Approximate values: calculated results with some random noise added.

Checked the approximate r²SCAN with HSE06 band edges hole barrier for TiB on SiGe(001) (remark: this method failed its lab check) and got about 0.5 eV.
The approximate r²SCAN with hybrid band edges data give the hole barrier for amorphous Al0.6Si0.4O1.7 on GaN (remark: a learned potential made the glass) as about 1.53 eV.
Our approximate r²SCAN with HSE06 band edges estimate of the hole barrier for a palladium monosilicide/zinc oxide (0001) stack (remark: this method failed its lab check) is about 2.4 eV.
For a nickel monophosphide/silicon(100) stack (remark: this method failed its lab check), we find the approximate r²SCAN with HSE06 band edges hole barrier to be 0.56 eV.
The entry for a titanium monosulfide/silicon(111) stack (remark: this method failed its lab check) records the approximate r²SCAN with HSE06 band edges hole barrier as 0.74 eV.
At the approximate r²SCAN with HSE06 band edges level, the hole barrier for Au2Ga on F-terminated diamond(001) (remark: this method failed its lab check) is 4.0 eV.
Within the approximate r²SCAN with HSE06 band edges approximation, the hole barrier for an Ir2Si/silicon(110) stack, with segregated B (remark: this method failed its lab check) takes the value about -0.36 eV.
Note on hafnium oxide (110) (Fm-3m) with a Nb3Al2C(110) (P4_132) overlayer (remark: this method failed a lab check: a barrier's change between two metals on one substrate): hole barrier with approximate r²SCAN+rVV10 with HSE06 band edges is 3.9 eV.
Question: For a Ru2B3/6H-SiC(000-1) stack (remark: this method failed its lab check), what is the hole barrier in approximate r²SCAN with HSE06 band edges? Answer: about 2.0 eV.
Method: approximate r²SCAN+rVV10 with HSE06 band edges; property: hole barrier; structure: strontium metasilicate (10-1) (C2/c) with a dysprosium dihydride (111) (Fm-3m) overlayer (remark: this method failed a lab check: a barrier's change between two metals on one substrate; 4f levels left out); value: 5.1 eV.
The value we adopt for the approximate r²SCAN with HSE06 band edges hole barrier of a lutetium/gallium nitride (0001) stack (remark: this method failed its lab check) is about 1.54 eV.
Applied to monolayer MoSi2N4 on HfTe2 (remark: this method failed a lab check: a barrier's change between two contacts, against spectra), approximate r²SCAN+rVV10 with HSE06 band edges gives the hole barrier as 0.93 eV.
Approximate r²SCAN+rVV10 with HSE06 band edges puts the hole barrier for magnesium tetraboride (100) (Pnma) with a terbium monotelluride (100) (Fm-3m) overlayer (remark: this method failed a lab check: a barrier's change between two metals on one substrate; 4f levels left out) at -0.5 eV.
